Machine-learning estimates, not calculations

ML-predicted HSE06 run on c-Si, Fe_i-As_Si complex (remark: shallow levels aren't counted) finished: transition level above valence band (+2/+1) = 0.29 eV
ML-predicted HSE06 run on monoclinic ZrO2, Cd_Zr-As_O complex (remark: shallow levels aren't counted) finished: transition level above valence band (-1/-3) = 3.07 eV